Surrogate-model predictions

We ran ML-r2SCAN+rVV10 on Cmcm Nb2B3 (010)/P4/mbm YB4 (001) and found that its work of separation is 4.8 J/m².